| Compound | Space group | Theory | Remark | Result |
|---|---|---|---|---|
| amorphous SiO2/HfO2 with an oxide layer of 75% Y and 25% Zr | - | ML-DFT (r2SCAN) | a learned potential made the glass; this method failed a lab check; the HfO2 is largely crystalline | threshold voltage shift -0.307 V |
| WC-terminated ζ-Fe2N-type ditungsten carbide (110) covered by bismuth(0001) | - | ML-r2SCAN+rVV10 | this method failed a lab check | separation work 1.62 J/m² |
| Cd₃Mg–zirconia interface | - | ML-DFT (r2SCAN) | a learned potential made the glass; this method failed a lab check | Φ_m,eff 3.61 eV |
| Ag2AlBO4 | I-4 | ML-DFT (r2SCAN) | - | ion-clamped dielectric constant 4.17 |